Throughout this document, values are a machine-learned model's estimates of what the named functional would produce, not calculations or measurements. Some random noise has been added.

The estimated r2SCAN data give the segregation energy (best interface site versus semiconductor bulk, negative values favour pile-up) for a single tin atom replacing Ge located at the Ge(111)/Cr (bcc) boundary (remark: an idealized interface) as -0.3 eV.
The value we adopt for the estimated HSE06 association energy (neutral defects, energy released on pairing) of a pair made of Au in an interstitial position and S-site Se (Auᵢ–Se_S) in 2H-molybdenum disulfide is 0.0 eV.
Property: binding energy (positive if they attract) (between neutral defects); system: Ga on Ge's site next to S on Si's site in zinc-blende SiGe (F-43m, an ordered alloy); estimated HSE06 value: 1.95 eV.
Note on an overlayer of Au(001) on SiO2(101) (α-cristobalite type) with 8.2e14 hydrogen atoms per square centimetre at the buried interface (remark: this method failed a lab check: a work of adhesion's change between two substrates): relaxed separation work with estimated r2SCAN+rVV10 is 0.34 J m⁻².
Within the estimated HSE06 approximation, the binding energy (positive if they attract) (between neutral defects) for the C-Br pair (C_{Ge}–Br_{Ge}) in zinc blende GeSi (F-43m, cubic, ordered mixed crystal) takes the value 0.82 eV.
